Estimated by a model fitted to DFT

| compound | symmetry | case | theory | result |
|---|---|---|---|---|
| CdTe | F-43m | interstitially diffusing Si with charge +2, zinc-blende | ML-HSE06 | migration energy 0.77 eV |
| wurtzite AlN | - | As interstitial carrying total charge +3 | estimated HSE06 | energy barrier for diffusion (excluding formation) 1.7 eV |
| zinc-blende ZnS | - | diffusing Ta interstitials with charge +5 | surrogate r2SCAN | kinetic barrier to long-range diffusion 2.08 eV |
| zinc-blende ZnSe | - | Ta atom at an interstitial site in the +2 charge state | ML-HSE06 | diffusion barrier 1.4 eV |
| ZnO | - | diffusing Br interstitials [+3], wurtzite | surrogate r2SCAN | energy barrier for diffusion (excluding formation) 1 eV |
| Ta | Im-3m | vacancy-mediated B diffusion, bcc, on Ta's site, paired with a vacancy of Ta | ML-estimated r2SCAN | activation energy for migration 1.19 eV |
| bixbyite In2O3 | - | interstitially diffusing Ru with charge +3 | estimated HSE06 | diffusion barrier 1.73 eV |
| anatase TiO2 | - | Sb on interstitial sites, q = +1 | ML-HSE06 | migration enthalpy 1.08 eV |
| rock-salt zirconium nitride | - | vacancy-mediated vanadium diffusion on the N sublattice | ML-estimated DFT-r2SCAN | migration barrier 3.75 eV |
| Y2O3 | Ia-3 | +2 state of Co on interstitial sites, bixbyite | ML-predicted HSE06 | activation energy for migration 1.16 eV |
| SiC | - | Ru_i in charge state +1, 4H | ML-predicted r2SCAN | migration barrier 2.29 eV |
| Ir | Fm-3m | Re hopping via vacancies, fcc, on Ir's site, paired with a vacancy of Ir | ML-predicted r2SCAN | migration energy 2.57 eV |